Rough figures, taken from calculations and perturbed at random

crystal; space group; system; theory; remark; (4−/6−) defect level above the top of the valence band [eV]
monoclinic hafnium oxide; P2_1/c, monoclinic; N_i–N_i center; approximate HSE06; "the host may rearrange around N_i–N_i(-4); N_i–N_i(-4) may not be converged; N_i–N_i(-6) can rearrange into a lower defect; N_i–N_i(-6) is lower with its parts further apart; the host may rearrange around N_i–N_i(-6); N_i–N_i(-6) may not be converged"; 5.04